Machine-learning estimates, not calculations

Q: What does ML-estimated HSE06 give for interstitial F and an extra F atom between lattice sites side by side in zinc-blende GaAs?
A: The binding energy (positive if they attract) (F_i(-1) + F_i(-1) → F_i–F_i(-2)) is -0.1 eV.

Q: What does ML-estimated HSE06 give for the Ba-on-Si substitution paired with an extra N atom between lattice sites at nearest-neighbour distance in 4H-SiC (P63mc)?
A: The association energy for Ba_Si(-2) + N_i(0) → Ba_Si–N_i(-2) is 0.57 eV.

Q: What does ML-HSE06 give for a defect pair of P on a lattice site and vanadium in an interstitial position in diamond cubic Si (remark: shallow levels aren't counted)?
A: The ε(+1/0) − Ev is 0.82 eV.

Q: What does surrogate r2SCAN give for Hf migration by the interstitial mechanism in SnO2 (P42/mnm) (rutile, charge +2)?
A: The kinetic barrier to long-range diffusion is 1.75 eV.

Task: estimate the ML-HSE06 result for a complex of Ba in place of one Mo atom and interstitial Cl in bulk 2H-MoS2 (remark: shallow levels aren't counted).
Answer: 0/-1 transition level relative to the CBM (downward) 1 eV

Q: What does estimated HSE06 give for the Si_Y-Fe_i complex in bixbyite Y2O3 (remark: shallow levels aren't counted)?
A: The transition level for +3/+2 relative to the VBM is 2.21 eV.

Q: What does ML-HSE06 give for the V_Si defect adjacent to H at an interstitial site in α-quartz SiO2 (P3221) (remark: shallow levels aren't counted)?
A: The thermodynamic charge transition level (-2/-3) from the valence band is 5.36 eV.

Q: What does surrogate HSE06 give for Al on N's site next to Mg on Al's site in wurtzite AlN (P63mc)?
A: The binding energy for Al_N(+4) + Mg_Al(0) → Al_N–Mg_Al(+4) is 3.11 eV.

Q: What does estimated HSE06 give for S at a site normally held by O and interstitial F on neighbouring sites in polar orthorhombic HfO2?
A: The binding energy (positive if they attract) (Fermi level at the conduction band's bottom) is 0.52 eV.

Task: estimate the ML-predicted HSE06 result for beryllium at an aluminum site next to magnesium in place of one aluminum atom in α-Al2O3 (remark: shallow levels aren't counted).
Answer: (+2/+1) level measured from the valence band maximum 0.12 eV

Task: estimate the ML-predicted HSE06 result for Mg replacing a Si atom paired with substitutional Zr on the Si sublattice in β-Si3N4 (P63/m).
Answer: complex binding energy, Mg_Si(-2) + Zr_Si(0) → Mg_Si–Zr_Si(-2) 0.06 eV

Q: What does estimated HSE06 give for Sb occupying one In site and As substituting for In side by side in In0.5Ga0.5As, with In and Ga in alternate (001) planes (the real alloy is mostly random)?
A: The binding energy of the neutral pair is 0.23 eV.

Q: What does ML-estimated r2SCAN give for the +2 state of S in interstitial configuration in ZnSe (zinc-blende)?
A: The rate-limiting migration barrier is 0.78 eV.

Task: estimate the ML-predicted HSE06 result for the As_Zn substitutional defect immediately neighbouring C occupying one O site in wurtzite ZnO.
Answer: fixed-charge binding energy (q = +2) 2.05 eV

Task: estimate the ML-estimated HSE06 result for a fluorine interstitial paired with a F_i interstitial in zinc-blende ZnTe.
Answer: binding energy (positive if they attract) (Fermi level at the valence band's top) 0.49 eV

Task: estimate the ML-HSE06 result for a complex of hafnium on the gallium site and a beryllium atom at an interstitial site in zinc-blende GaP (remark: shallow levels aren't counted).
Answer: +3/+1 thermodynamic level below the CBM 1.54 eV